amorphous Ti49Sr30W21 (at.%) by ML-DFT (r2SCAN) (remark: a learned potential made the glass) => ⟨CN⟩ 11.5